Rough figures, taken from calculations and perturbed at random

Task: estimate the approximate HSE06 result for a calcium substitutional on zirconium paired with an yttrium substitutional on zirconium (CaZr–YZr) in monoclinic O2Zr [No. 14] (remark: the host may rearrange around Ca_Zr–Y_Zr(0); the host may rearrange around Ca_Zr(0)).
Answer: binding energy Eb (neutral pair from neutral constituents, > 0 is attractive) 0.61 eV

Q: What does approximate HSE06 give for a boron-on-nitrogen antisite defect paired with a magnesium substitutional on boron (BN–MgB) in h-BN (remark: B_N–Mg_B(+3) may not be converged; B_N(+1) may not be converged)?
A: The binding energy Eb (B(N)^+ + Mg(B)^+ + h⁺ -> (B(N)–Mg(B))^3+, > 0 is attractive) is 7.6 eV.